Machine-learning estimates, not calculations

{"compound": "4H-SiC", "space_group": "P63mc", "system": "interstitial nitrogen beside aluminum replacing a silicon atom", "method": "surrogate HSE06", "binding energy (Fermi level at mid-gap) [eV]": 0.42}
{"compound": "monoclinic HfO2", "system": "vacancy on the Hf site next to a Ni interstitial", "method": "estimated HSE06", "binding energy of the +2 complex [eV]": 2.57}
{"compound": "alpha-Al2O3", "space_group": "R-3c", "system": "scandium atom occupying an aluminum site paired with an O_i interstitial", "method": "ML-estimated HSE06", "remark": "shallow levels aren't counted", "+2/+1 thermodynamic level (from VBM) [eV]": 0.21}